Estimated by a model fitted to DFT

With ML-estimated HSE06, we obtain for Ba on Hf's site next to Mn on Hf's site in monoclinic HfO2 [P21/c] (remark: shallow levels aren't counted) a transition level above valence band (-1/-2) of 2 eV.